A fitted model's guesses for real and hypothetical materials (not calculations)

ML-r2SCAN+rVV10 run on VOF3 (P1) finished: mean electron mass = 11.8 electron masses
ML-r²SCAN run on Yb2Zn17(10-14) surface (R-3m) finished: work function = 3.94 eV
ML-r2SCAN+rVV10 run on Rh(001) deposited on TaN-ended Ta2N(−12−11) (ε-Fe2N type) (remark: this method failed a lab check) finished: work of separation = 5.33 J/m²
ML-r2SCAN+rVV10 run on amorphous Si52Al32Zr10Ti6 oxide (remark: a learned potential made the glass) finished: density = 2.82 g/cm³